ML estimates for known or invented materials (not simulated directly):

Formula & Space group & Case & Method & Remark & Result \\
\hline
non-crystalline Si–Al–Sc–O (21.7 at.% Si, 8.2 at.% Al, 5.7 at.% Sc and 64.3 at.% O) & - & - & an ML model of a learned potential & - & density 2.50 g/cm³ \\
amorphous Fe80B12Ba8 & - & - & ML-r²SCAN & a learned potential made the glass & formation energy 0.14 eV/atom \\
AgHg2AlS4 & P21 & - & ML-r²SCAN & - & mean linear thermal expansion at 300 K 6.8 ppm/K \\
Sb$_3$Sr on a-ZrO$_2$, with 2 interfacial O atoms per nm² & - & - & ML-r²SCAN & a learned potential made the glass & unrelaxed work of separation 2.11 J/m² \\
Cu(001) deposited on ZrO$_2$(001) (baddeleyite type) & - & - & ML-r²SCAN+rVV10 with HSE06 band edges & - & electron barrier 1.20 eV \\
Li2Pd3As & P63/mmc & - & ML-r²SCAN & - & estimated band gap 0.00 eV \\
tetragonal Ra$_2$Y$_2$Nb$_2$As$_4$N & No. 123 & - & ML-r²SCAN & - & formation energy -1.22 eV per atom \\
monoclinic Y$_2$Ti$_2$CoBi$_8$N & No. 11 & neutral v$_\text{Co}$, Co-rich & ML-r²SCAN & - & formation energy 0.22 eV \\